Surrogate-model predictions

{"formula": "LiTaO3", "case": "Se(i) carrying total charge +2, rhombohedral", "xc": "ML-predicted r2SCAN", "migration energy [eV]": 1.34}
{"formula": "Hf0.5Zr0.5O2 in hafnia's polar orthorhombic form, with Hf and Zr in alternate (001) planes", "case": "+2 state of the Fe interstitial", "xc": "surrogate r2SCAN", "energy barrier for diffusion (excluding formation) [eV]": 2.42}
{"formula": "Sc2O3", "case": "Pt interstitial carrying total charge 0, bixbyite", "xc": "ML-predicted HSE06", "migration energy [eV]": 1.58}
{"formula": "SiO2", "sg": "P3221", "case": "B migration by the interstitial mechanism, α-quartz, charge +1", "xc": "ML-predicted r2SCAN", "diffusion barrier [eV]": 1.37}
{"formula": "In2O3", "sg": "Ia-3", "case": "Ge_int carrying total charge 0, bixbyite", "xc": "surrogate r2SCAN", "migration barrier [eV]": 1.18}
{"formula": "CaF2", "case": "Zr_i with charge +4, fluorite-type", "xc": "ML-estimated r2SCAN", "long-range migration barrier [eV]": 2.98}
{"formula": "SiC", "case": "Nb on Si moving with a neighbouring V_Si carrying total charge +3, 4H", "xc": "ML-estimated r2SCAN", "migration barrier [eV]": 5.12}
{"formula": "BAs", "sg": "F-43m", "case": "Ge_B-V_B pair [0], zinc-blende", "xc": "ML-HSE06", "migration enthalpy [eV]": 3.98}
{"formula": "BeO", "sg": "P63mc", "case": "W migration by the vacancy mechanism, wurtzite, on Be's site, paired with a vacancy of Be, charge -2", "xc": "estimated HSE06", "hopping barrier for long-range diffusion [eV]": 2.63}
{"formula": "cubic BN", "case": "Br_i^-1", "xc": "ML-predicted HSE06", "migration barrier [eV]": 2.48}
{"formula": "TiO2", "sg": "I41/amd", "case": "Be_Ti-V_Ti pair [-6], anatase", "xc": "estimated r2SCAN", "migration barrier [eV]": 1.87}
{"formula": "La2O3", "sg": "P-3m1", "case": "Se on the O site paired with a O vacancy [-2], hexagonal", "xc": "surrogate HSE06", "migration barrier [eV]": 3.12}